Estimates, from a fitted model

Columns: ML-estimated nanoindentation hardness [GPa]; ML-estimated energy of formation [eV per atom]; ML-estimated melting point [K]; ML-estimated heat conductivity [W/(m K)]
BaCuNdS3 2.7 -1.93 1600 1.2
BiSbSe5Sr 1.2 -0.74 1000 0.58
CuPd7 1.1 -0.05 1600 76
B4BaCr 18 -0.41 2100 9
TmSn0.97Mg1.03 (Cmcm) 3.2 -0.61 1600 15
Fe2Ge2Sr 4.5 -0.34 1400 3.4
Si0.95As0.05 9 -0.04 1400 32
AlBrSi 2.5 -0.64 910 9
As4Ta3 6.5 -0.57 1800 5.1
AgErS3Sr (Cmcm) 2.3 -1.84 1600 1.2
GeIn3 0.66 -0.03 450 36
Mn2.66Rh4.92Pt0.08B2 6.2 -0.42 1700 14
Ru0.89Os0.08Ir0.0075Sn0.0225As2 10 -0.36 1500 10
Zr5Ge2.6Ru0.4 9 -0.86 2300 9
CoIn5 1.8 -0.06 610 21
CrIrNiPt 2.7 -0.14 1800 36
In2PtS4 2.7 -0.65 1300 2.8
BInTi 6.4 -0.58 1900 32
BPd2Rh4Sc2 6.5 -0.79 1800 21
B12Ti 33 -0.23 2200 48
PY2 4.1 -1.26 2100 11
Zr5Ga0.22Ge2.78 9 -0.88 2400 11
Tm3Al5O12 (Ia-3d) 15 -3.67 2200 9
P3Rh7 (P63mc) 7.1 -0.66 1800 30
TiSn3 2.1 -0.27 1100 18
Bi1.37Sb0.55Pt0.92Ba0.08 4.2 -0.38 1100 2.7
Mn1.96Tb0.7Rh5B2 8 -0.55 1800 11
FeSbTi2 6.7 -0.45 1600 10
AlCr2Ge2 4.8 -0.17 1300 3.5
P2Sr3 (Ia-3) 2.3 -1.18 1800 2.1
Si2P0.16N1.84O 17 -1.79 2000 21
Cd8PSb6 1.6 -0.07 750 1.2